Estimated by a model fitted to DFT

| crystal | symmetry | case | method | result |
|---|---|---|---|---|
| GaSb | F-43m | Pt(i), q = +2, zinc-blende | surrogate r2SCAN | migration barrier 0.77 eV |
| ZnO | P63mc | H migration by the interstitial mechanism, wurtzite, charge -1 | ML-predicted HSE06 | rate-limiting migration barrier 1.12 eV |
| C | Fd-3m | migration of interstitial cobalt, diamond-cubic, charge +3 | ML-r2SCAN | migration enthalpy 1.94 eV |
| Al2O3 | - | -4 state of Sr on the Al site paired with a Al vacancy, corundum | ML-predicted HSE06 | activation energy for migration 2.66 eV |
| SiC | - | Sn on the C site paired with a C vacancy carrying total charge +2, 3C | ML-predicted HSE06 | rate-limiting migration barrier 7.32 eV |
| β-Ga2O3 | - | 0 state of Pd_i | estimated HSE06 | migration enthalpy 0.33 eV |
| ZnS | F-43m | Co on interstitial sites [+1], zinc-blende | ML-HSE06 | kinetic barrier to long-range diffusion 0.58 eV |
| WS2 | - | mobile interstitial Si, q = -2, bulk 2H | ML-HSE06 | migration barrier 1.17 eV |